Approximate values: calculated results with some random noise added.

The band offset shift (Si₀.₇₅Ge₀.₂₅ − Si) for the Si₀.₇₅Ge₀.₂₅/Si(110) heterojunction with Pb on an interfacial Ge or Si site (areal density 1.19 × 10¹⁴ cm⁻²) (remark: the alloy is an ordered stand-in), according to approximate hybrid DFT (HSE06), is about 0.00 eV.
Going by approximate DFT (r2SCAN), the E_seg (relative to bulk Si₀.₇₅Ge₀.₂₅) for the Si₀.₇₅Ge₀.₂₅/Si(001) heterojunction with Al on an interfacial Ge or Si site (areal density 1.69 × 10¹⁴ cm⁻²) (remark: the alloy is an ordered stand-in) should be 0.00 eV.
Q: What is the approximate hybrid DFT (HSE06) binding energy (neutral defects, energy released on pairing) for Sb on Si's site next to a vacancy of Ge in zinc-blende SiGe (F-43m, an ordered alloy) (remark: Sb_Si–v_Ge(0) can rearrange into a lower defect; Sb_Si–v_Ge can rearrange into a lower defect; v_Ge(0) can rearrange into a lower defect)? A: about 1.73 eV.
The approximate HSE06+SOC number for the dopant segregation energy referenced to the bulk of In substituting for Si in atomic plane 3 of the interface between amorphous Ti₀.₆₂(Si,Ge)0.38 and Si₀.₅Ge₀.₅ (site 1, coordinated by 2 Ge and 2 Si, sample 1) is -0.1 eV.
In this work, the energy of the highest saddle point for an impurity jump for vacancy-mediated F diffusion on the O sublattice in AlLaO₃ (R3̄c, rhombohedral, triply positive) (remark: The guest and the vacancy have formal charges of one sign, so they may repel, and be kept together only by the definition) at the approximate DFT (r2SCAN) level is 0.28 eV.
Result for the (Ta_Zr + Hᵢ) complex in m-ZrO₂, approximate hybrid DFT (HSE06) level, acceptor ionization energy (0/1−): 5.05 eV.
What does approximate r²SCAN (VASP, relaxed, k points: 4, spin orbit: False) give for the ΔΦBn of the In_Si defect coordinated to 1 Hf and 4 Si at site 4 in plane 2 of Si/a-Hf₀.₅₀Si₀.₅₀ junction sample 4? about 0.23 eV.
In this work, the Ev(bottom layer) - Ev(top layer) for a bilayer with PtSeS on top of PdSe₂ (remark: this method failed a lab check: barrier for holes) at the approximate r²SCAN+rVV10 with HSE06 band edges level is about 0.20 eV.
The short answer is that the approximate DFT (r2SCAN) ΔE relative to the closest pair (lowest found, q = -4, d = 5.36 Å) for Ca on La's site next to a vacancy of La in rhombohedral LaAlO3 (R-3c) (remark: Ca_La–v_La(-4) may not be converged) is about -0.06 eV.
Density functional theory with approximate hybrid DFT (HSE06) puts the binding energy ((As_N–Hᵢ)[1−] formed from As_N[0] + Hᵢ[1−], energy released on pairing) for the (As_N + Hᵢ) complex in wurtzite GaN at about 0.56 eV.
For reference, the approximate DFT (r2SCAN) migration energy barrier Em parallel to the (1 0 0) plane for interstitial P diffusion in HfO₂ (P2₁/c, monoclinic, singly negative) is 1.73 eV.
For the segregation energy normalized by the number of defects of a Σ9(114) grain boundary in Cu with C in hole 1, approximate r²SCAN (Ansatz, relaxing) yields about -0.1 eV.
What does approximate DFT (r2SCAN) give for the free energy of solute segregation to grain boundaries of Ga in hcp Co at 750 K? -0.1 eV.
Result for HfW₂ on top of AlGaSb₂(110) (remark: this method failed its lab check), approximate r²SCAN with HSE06 band edges level, φBn: 0.1 eV.
Approximate DFT (r2SCAN) puts the vacancy–solute binding energy (positive values indicate attraction) for vacancy-mediated Ag diffusion on the Mo sublattice in Mo (Im3̄m, bcc) at about 0.48 eV.
